Ge–As–Te–Se glass (36 at.% Ge, 30 at.% As, 28 at.% Te and 6 at.% Se)
functional: an ML model of a learned potential
mass density ρ_m: 5.06 g/cm^3